Learned estimates of DFT results for known or invented materials (not simulated directly):

| formula | functional | remark | VBO (Cd0.75Mg0.25S − CdS0.25Se0.75) [eV] |
|---|---|---|---|
| interface of Cd0.75Mg0.25S with CdS0.25Se0.75 grown on Hg0.3125Cd0.6875S(110) | ML-HSE06 + spin-orbit coupling | this method failed a lab check | -0.72 |